## MgAl6 (P4/nbm)
ML-r2SCAN results
energy width ΔE of the hyperbolic window: 0.000 eV

## Ba3Ca2LaNi6Au6 (R-3m)
ML-r2SCAN results
energy width ΔE of the hyperbolic window: 0.000 eV